Machine-learning estimates, not calculations

Formula & Symmetry & System & Method & Remark & Result \\
\hline
wurtzite GaN & - & Te occupying one N site next to substitutional Zr on the Ga site & estimated HSE06 & - & binding energy (positive if they attract) (Fermi level at the valence band's top) -0.71 eV \\
β-Ga2O3 & - & Mo_Ga-Ga_i complex & surrogate HSE06 & - & binding energy of the neutral pair 0.76 eV \\
monoclinic HfO2 & P21/c & nearest-neighbor pair of an extra, interstitial C atom and I at an O site & ML-predicted HSE06 & - & binding energy of the pair in charge state +1 0.73 eV \\
4H-SiC & - & Mn_i interstitial beside substitutional Te on the C sublattice & surrogate HSE06 & shallow levels aren't counted & 0/-1 level, VBM-referenced 3.12 eV \\
monoclinic ZrO2 & P21/c & nearest-neighbour pair of one W atom in place of a host Zr atom and the Y_Zr substitutional defect & ML-predicted HSE06 & - & binding energy associated with W_Zr(0) + Y_Zr(-1) → W_Zr–Y_Zr(-1) 0.11 eV \\
α-Al2O3 & - & nearest-neighbour configuration of a single Cu interstitial and Fe substituting for Al & ML-HSE06 & shallow levels aren't counted & ε(+2/+1) measured down from the conduction band edge 5.48 eV \\